| crystal | symmetry | case | method | result |
|---|---|---|---|---|
| Ca3SiO(100) (Pnma) on RbLaSe2(10-14) (R-3m) | - | - | ML-r2SCAN+rVV10 | interface dipole Δ -0.18 eV |
| Cu2FeHfS4 | R3, No. 146 | - | ML-DFT-r2SCAN | highest phonon frequency ω_max 371 cm⁻¹ |
| LiCrMo2O8 | Pnma, No. 62 | - | ML-r2SCAN+U and HSE06 | sub-bandgap reflectance 0.099 |
| Sc3Mg2In | P-3m1, No. 164 | - | ML-DFT-r2SCAN | E_coh 3.22 eV atom⁻¹ |
| Mg14CuBi | P-6m2 | - | ML-DFT-r2SCAN | spectral reflectance R(λ) at 550 nm 84.4 % |
| SbIrF6 | P-31c | - | ML-r2SCAN+U | estimated direct-gap volume deformation potential aV -1.28 eV |
| Hf4Mn27Fe20Sb3 | C2/m, No. 12 | - | ML-DFT-r2SCAN | smallest intraband plasma frequency 1.14 eV |
| CeTe5O12 | P1 | - | ML-r2SCAN+U | elastic tensor component C44 28.3 GPa |
| Ge4O7 | P-1, No. 2 | - | ML-r2SCAN+U shifted to the HSE06 gap | refractive index at 589 nm 2.02 |
| Ca9Cr3O2 | C2/m | - | ML-DFT-r2SCAN | slope of ln(magnetic moment) vs. ln(volume) 0.35 |
| SrBi4Se7 | Cm, No. 8 | - | ML-r2SCAN and r2SCAN+rVV10 | birefringence 0.626 |
| LaCl3 (lanthanum chloride) | P6_3/m, No. 176 | - | ML-DFT-HSE06 | birefringence 0.062 |
| ordered Mo0.5W0.5SeS | P-1, No. 2 | - | ML-r2SCAN+rVV10 and r2SCAN | Fröhlich α (electrons) 0.0224 |
| Zn5As6P4O20 | P2/c | at 300 K | ML-r2SCAN+U | median phonon mean free path for heat conduction 26.5 nm |
| Na2TeRu2Se3O16 | P-1, No. 2 | - | ML-DFT-r2SCAN | non-SOC r2SCAN band gap 0.90 eV |
| CaTaO4(10-2) surface | P-1, No. 2 | - | ML-DFT-r2SCAN | estimated surface band gap 3.60 eV |